Read every value below as a machine-learned estimate of what the stated method would give, not as a calculation or measurement. Some random noise has been added.

Entry for CuZn(110) in contact with rock salt-type TaN(001) across an interface containing 12.1 B atoms per square nanometre (remark: not checked against measurements): ML-r2SCAN relaxed adhesion energy (work per area to split the interface, minimized over which surface keeps the impurity) = 1.9 J/m².
For one Zn atom in place of a host Si atom at the interface that Si(001) forms with NbC (remark: an idealized interface), we find the ML-r2SCAN bulk-to-interface segregation energy to be -1.6 eV.
With the ML-HSE06 functional, the sequential binding energy (energy with which the preformed neutral cluster holds one further neutral interstitial) for the W interstitial added to the Sb3V complex in Si works out to about 2.0 eV.
The work of separation after relaxation for Sb(0001) on wurtzite-type ZnO(10-10) with 8.0 O atoms per square nanometre where the two meet (remark: not checked against measurements), according to ML-r2SCAN, is 0.3 J/m².
